## rhombohedral Ti2O3(01-12)/tetragonal InPS4(100) stack
ML-r2SCAN+rVV10 results
remark: this method failed a lab check
work of separation: 0.89 J/m²

## cordierite (Mg2Al4Si5O18)
ML-hybrid DFT (HSE06) results
electronic permittivity: 2.29